Surrogate-model predictions

At the estimated r²SCAN+rVV10 level, P-4m2 InGaAs2(001) [zincblende (100)] with an Immm RbO(001) overlayer shows an ideal work of separation of 0.41 J/m².

At the estimated r²SCAN+rVV10 level, I4/mmm K2MgH4(001) with a P-3m1 La2O3(0001) overlayer shows an ideal work of separation of 0.31 J/m².

According to estimated r²SCAN+rVV10, the Pd2Si(10−11) (Fe2P structure)/La(001) interface (remark: this method has passed no lab check, and failed one on pairs that react) has an ideal work of separation of 3.03 J/m².

According to estimated r²SCAN+rVV10, Sr(001) on HfC(110) (rock salt structure) (remark: this method has passed no lab check, and failed one on pairs that react) has an ideal work of separation of 2.44 J/m².

At the estimated r²SCAN+rVV10 level, Ti(0001) on MgTiO3(0001) (ilmenite structure) (remark: this method failed a lab check: a work of adhesion's change between two substrates) shows an ideal work of separation of 2.53 J/m².

According to estimated r²SCAN+rVV10, P3_221 SiO2(10-10) with a R-3m NaHoS2(10-14) overlayer has an ideal work of separation of 1.47 J/m².

According to estimated r²SCAN+rVV10, P6_3/mcm Y5Si3(10-10) with a Cmmm Nb5B6(010) overlayer has an ideal work of separation of 3.4 J/m².

According to estimated r²SCAN+rVV10, Pnma Ca2Sn(100) with a Fm-3m Be2C(111) overlayer has an ideal work of separation of 0.72 J/m².

At the estimated r²SCAN+rVV10 level, I-4 Zr3Te(100) with an I4/mcm Mo2B(001) overlayer shows an ideal work of separation of 3.77 J/m².

At the estimated r²SCAN+rVV10 level, Im-3m W(110) with a P6_3/mmc Tm(10-10) overlayer shows an ideal work of separation of 3.54 J/m².

According to estimated r²SCAN+rVV10, P63/mmc Re(10-11) on Pm-3m PaIr3(100) has an ideal work of separation of 5.9 J/m².

According to estimated r²SCAN+rVV10, P4/nmm NdOCl(001) with a Fm-3m ScS(100) overlayer (remark: this method failed a lab check: work of separation) has an ideal work of separation of 0.41 J/m².